ordered Mg1.875Zn0.125C [F-43m, No. 216], (100) surface, from the bulk band edges by ML-r2SCAN meta-GGA => ionisation energy 3.62 eV
Tl3In3S10 [P-1], (112) surface, from the bulk band edges by ML-r2SCAN meta-GGA => ionisation energy 5.44 eV
SiO2 [Pbca], (001) surface, from the bulk band edges by ML-r2SCAN meta-GGA => ionisation energy 9.65 eV
VLuO4 [P2/c, No. 13], (010) surface, from the bulk band edges by ML-HSE06 hybrid DFT => ionisation energy 8.74 eV
RbSbO3 [Pn-3], (111) surface, from the bulk band edges by ML-r2SCAN meta-GGA => ionisation energy 5.71 eV
Ag2HgSnS4 [I-42m], (001) surface, from the bulk band edges by ML-HSE06 hybrid DFT => ionisation energy 5.71 eV
PbCa4O5 [Cmmm, No. 65], (130) surface, from the bulk band edges by ML-r2SCAN meta-GGA => ionisation energy 3.46 eV
ScCuS2 [P-4m2, No. 115], (001) surface, from the bulk band edges by ML-r2SCAN meta-GGA => ionisation energy 5.71 eV
Tl6Be3Sc2MgO16 [C2/m, No. 12], (010) surface, from the bulk band edges by ML-HSE06 hybrid DFT => ionisation energy 7.13 eV
MnRb2Te2 [Ibam, No. 72], (010) surface, from the bulk band edges by ML-HSE06 hybrid DFT => ionisation energy 4.07 eV
CaAsOF5 [P1, No. 1], (110) surface, from the bulk band edges by ML-r2SCAN meta-GGA => ionisation energy 8.89 eV
Ba3Ti2O7 [I4/mmm], (101) surface, from the bulk band edges by ML-HSE06 hybrid DFT => ionisation energy 4.92 eV
LiVOsSi [F-43m], (110) surface, from the bulk band edges by ML-r2SCAN meta-GGA => ionisation energy 3.74 eV
Zn2HgF6 [P63/m, No. 176], (0001) surface, from the bulk band edges by ML-r2SCAN meta-GGA => ionisation energy 8.65 eV
Ga2LaN3 [Cmc21, No. 36], (310) surface, from the bulk band edges by ML-r2SCAN meta-GGA => ionisation energy 4.20 eV
Rh2O3(III)-type In2O3, (211) surface, from the bulk band edges by ML-HSE06 hybrid DFT => ionisation energy 7.81 eV